Estimates, from a fitted model

For each compound: ML-estimated fundamental gap [eV]; ML-estimated hardness [GPa]; ML-estimated incompressibility [gigapascals]
H2CeN2 (space group P-3m1) 2.63 4.52 61
AgBi(BaS3)2 1.41 1.95 48
EuCuPSe$_{4}$ 1.84 1.92 35
Sr0.7La1.3FeSbO6 1.87 7.8 150
Ba$_{7}$SnN$_{6}$ 1.06 3.37 49
triclinic TlGe$_{2}$InSe$_{6}$ (space group P$\bar{1}$) 1.84 1.56 26
Zn0.05Cd0.95In2S4 2.35 2.55 78
LiPbSb$_{3}$O$_{6}$ 2.83 2.50 33
Cu$_{2}$GaBS$_{3.2}$Se$_{0.8}$ 3.00 6.0 100
Cd$_{0.26}$Ga$_{0.74}$Sb$_{0.8}$Te$_{0.2}$ 0.72 3.27 54
Be$_{0.85}$Ni$_{0.15}$O 4.73 12.9 200
K$_{3}$Ga$_{3}$Ge$_{7}$SeS$_{19}$ 3.09 2.97 27
ScFeBiO$_{4}$ 1.86 5.4 100
LiLuF$_{3.4}$Cl$_{0.6}$ 8.92 2.46 80
AsK3Nb2S11 (space group Cc) 2.05 1.37 20
Hg(ScSe$_{2}$)$_{2}$ 1.01 1.97 69